Estimated by a model fitted to DFT

{"compound": "monoclinic HfO2", "system": "Sn on Hf's site next to interstitial Fe", "method": "ML-predicted HSE06", "binding energy for Sn_Hf(-2) + Fe_i(0) → Sn_Hf–Fe_i(-2) [eV]": 0.39}
{"compound": "4H-SiC", "system": "rhenium at a silicon site beside fluorine on the carbon site", "method": "ML-estimated HSE06", "remark": "shallow levels aren't counted", "transition level above valence band (+1/0) [eV]": 2}